Estimated by a model fitted to DFT

ML-r2SCAN+rVV10 gives I41/amd Mo2N(101)/P213 FeSi(110) (remark: this method failed a lab check: work of separation) an interface separation energy of 5 J/m2.
ML-r2SCAN+rVV10 gives Fm-3m YSe(100) on Pnma PdSi(011) an interface separation energy of 1.8 J/m2.
ML-r2SCAN+rVV10 predicts that Pmn21 WTe2(001)/Fm-3m Rh(111) has an interface separation energy of 1.7 J/m2.
ML-r2SCAN+rVV10 predicts that Pm-3m TmTl(110)/P6422 TaSi2(10-10) has an interface separation energy of 2.7 J/m2.
ML-r2SCAN+rVV10 predicts that a film of Fe(110) on Li-ended LiAlO2(101) (remark: this method failed a lab check: a work of adhesion's change between two substrates) has a work of interfacial separation per unit area of 1 J/m2.
ML-r2SCAN+rVV10 gives Fd-3m ScNi2(100)/P-3m1 PtTe2(0001) an interface separation energy of 2.2 J/m2.
ML-r2SCAN+rVV10 predicts that Pna21 CdP2(110)/I-42d CuGaS2(101) has an interface separation energy of 1.1 J/m2.
ML-r2SCAN+rVV10 gives Pnma SrHfO3(010)/Pm-3m KNiF3(100) an interface separation energy of 2.3 J/m2.
ML-r2SCAN+rVV10 gives I4/mmm Ba2ZnN2(101)/Cmc21 Cs2Se3(110) an interface separation energy of 0.5 J/m2.
ML-r2SCAN+rVV10 gives P2/c GdTaO4(11-1) on P4/nmm LiOH(001) an interface separation energy of 0.8 J/m2.
ML-r2SCAN+rVV10 gives I41/amd YSi2(001)/Fm-3m CaF2(111) (remark: this method failed a lab check: work of separation) an interface separation energy of 0.4 J/m2.
ML-r2SCAN+rVV10 gives R-3m BaGeF6(01-12)/P4/mbm RbAlF4(111) an interface separation energy of 0.6 J/m2.
ML-r2SCAN+rVV10 predicts that P21/m TaSe3(10-1)/P63/mmc CrSb(0001) has an interface separation energy of 1.2 J/m2.
ML-r2SCAN+rVV10 gives I4/m Ga2Te5(121) on Pbca PdSe2(001) an interface separation energy of 0.3 J/m2.
ML-r2SCAN+rVV10 predicts that Fm-3m AcH2(110)/P21/m Ta2Se3(10-1) has an interface separation energy of 1.1 J/m2.
ML-r2SCAN+rVV10 gives Pnma NiSi(011) on C2/m HgCdO2(100) (remark: this method failed a lab check: work of separation) an interface separation energy of 1.8 J/m2.
ML-r2SCAN+rVV10 predicts that P4/mmm TiAl(110)/P63mc MoN(10-10) has an interface separation energy of 4.1 J/m2.
ML-r2SCAN+rVV10 gives a film of Co(0001) on TiSi(001) (remark: this method has passed no lab check, and failed one on pairs that react) a work of interfacial separation per unit area of 3.5 J/m2.
ML-r2SCAN+rVV10 gives Fm-3m TiC(100)/P42/mnm RuO2(101) an interface separation energy of 2.1 J/m2.
ML-r2SCAN+rVV10 gives Pm-3m LaZn(100)/P63/mmc Dy(10-10) an interface separation energy of 2.2 J/m2.
ML-r2SCAN+rVV10 predicts that P4/nmm Ta2Se(001)/I41/amd Zr9S2(001) has an interface separation energy of 1.6 J/m2.
ML-r2SCAN+rVV10 predicts that R32 Ni3S2(10-11)/Fm-3m TiC(100) has an interface separation energy of 1.4 J/m2.
ML-r2SCAN+rVV10 gives Pm-3m SrTl(111)/Fm-3m Rh(111) an interface separation energy of 2.8 J/m2.
ML-r2SCAN+rVV10 predicts that P63/mmc Ta3AlC2(0001)/R-3 MgPSe3(0001) (remark: this method failed a lab check: work of separation) has an interface separation energy of 2.4 J/m2.